Estimated by a model fitted to DFT

compound & space group & case & theory & remark & result \\
\hline
rutile SnO2 & - & one Li atom in place of a host Sn atom with a single Li atom replacing Sn as its nearest neighbour & estimated HSE06 & shallow levels aren't counted & +1/0 level relative to the VBM 0.35 eV \\
bixbyite In2O3 & - & complex of W on the In sublattice and W at a site normally held by In at nearest-neighbour separation & ML-HSE06 & shallow levels aren't counted & transition level above valence band (+5/+4) 1.85 eV \\
zinc-blende InP & - & C on the In sublattice immediately neighbouring one F atom in an interstitial position & surrogate HSE06 & shallow levels aren't counted & +1/0 charge-state transition energy above the VBM 0.25 eV \\
ZB GaAs & - & complex of Br in place of one As atom and C substituting for As & ML-estimated HSE06 & shallow levels aren't counted & ε(+1/-1) above the valence band maximum 1.25 eV \\
bulk hexagonal BN & - & C at a B site beside a Ba atom occupying a B site & ML-predicted HSE06 & shallow levels aren't counted & transition level for +1/0 relative to the VBM 1.55 eV \\
monoclinic HfO2 & - & complex of substitutional Re on the Hf sublattice and the Hf vacancy & ML-estimated HSE06 & shallow levels aren't counted & -3/-4 ionization level above the VBM 4.71 eV \\
alpha-Al2O3 & R-3c & empty O lattice site adjacent to B on the Al sublattice & surrogate HSE06 & shallow levels aren't counted & -1/-2 level, VBM-referenced 7.03 eV \\
wurtzite ZnO & P63mc & Sn on Zn's site next to interstitial Li & estimated HSE06 & shallow levels aren't counted & +3/+1 level, VBM-referenced 1.92 eV \\
wurtzite AlN & P63mc & complex of gallium at an aluminum site and a carbon atom at an interstitial site & ML-predicted HSE06 & shallow levels aren't counted & -1/-2 level relative to the VBM 3.89 eV \\
Hf0.5Zr0.5O2 in hafnia's polar orthorhombic form, with Hf and Zr in alternate (001) planes & - & 1NN complex of a single Zn atom replacing Hf with the F-on-O substitution & surrogate HSE06 & shallow levels aren't counted & thermodynamic -1/-3 level above the valence band 5.24 eV \\
zinc-blende GaP & - & silicon atom occupying a phosphorus site beside silver replacing a gallium atom & ML-HSE06 & shallow levels aren't counted & transition level above valence band (-1/-2) 0.95 eV \\
quartz-type GeO2 & - & interstitial H atom and an extra N atom between lattice sites side by side & ML-predicted HSE06 & shallow levels aren't counted & thermodynamic +2/+1 level above the valence band 1.44 eV \\
tetragonal SrTiO3 & I4/mcm & Zr substituting for Ti immediately neighbouring La at a site normally held by Ti & ML-predicted HSE06 & shallow levels aren't counted & ε(0/-1) − E_V 0.64 eV \\
alpha-quartz SiO2 & P3221 & P on Si's site next to interstitial Si & ML-estimated HSE06 & shallow levels aren't counted & transition level for +3/+1 relative to the VBM 2.48 eV \\
C & Fd-3m & Al_C-I_C complex & surrogate HSE06 & shallow levels aren't counted & +1/0 charge-state transition energy above the VBM 3.24 eV \\
β-Ga2O3 & - & nearest-neighbor pair of interstitial Cl and a Mo atom occupying a Ga site & ML-estimated HSE06 & shallow levels aren't counted & transition level above valence band (+3/+2) 1.49 eV \\